ML estimates for materials that may not exist.

We ran ML-r²SCAN on Rh2SeO6 in P321 (at 300 K) and found that its monoisotopic lattice thermal conductivity is 19.0 W m-1 K-1. When Fe on Mg's site in MgSiAsP in Cc (in the growth that favours it most) is calculated with ML-r2SCAN with HSE06 band edges (remark: further charges may be stable), the formation energy with the Fermi level at midgap is 1.18 eV. When a TiSb/InAs(001) stack is calculated with ML-r²SCAN, the specific interfacial energy is 0.38 J/m2. When the (0001) face of Y2BiP in R-3m, No. 166 is calculated with ML-r2SCAN+rVV10, the surface energy per unit area is 1.44 J/m2. We ran ML-r2SCAN with HSE06 band edges on a VNi2/AlGaN2(0001) stack (remark: this method failed a lab check) and found that its ΦBn is 1.58 eV. We ran ML-r2SCAN with hybrid band edges on amorphous TiZnO3 on 4H-SiC (remark: a learned potential made the glass; this method failed a lab check) and found that its conduction band offset (barrier for electrons) is -0.15 eV. We ran ML-r²SCAN on amorphous Si84Sc16 oxide (remark: a learned potential made the glass) and found that its predicted band gap including tail states is 4.58 eV. When a neutral vacant strontium site (Va_Sr) in SrCuSi2 in Pnma, No. 62 (in the strontium-rich limit) is calculated with ML-r²SCAN, the E_f is 3.19 eV. We ran ML-r2SCAN+rVV10 on K3Zr2Sn3I13 in P2_1, No. 4 and found that its predicted band gap is 0.90 eV. We ran ML-r²SCAN on the (041) surface of Ag5Au2Si in Pbam and found that its surface energy per unit area is 0.83 J/m2. We ran ML-r²SCAN on amorphous La62W21Hf9Pt8 oxide (remark: a learned potential made the glass) and found that its static k value is 20.7. When the (001) face of ScTi2Pd9 in P4/mmm, No. 123 is calculated with ML-r²SCAN, the WF is 4.30 eV.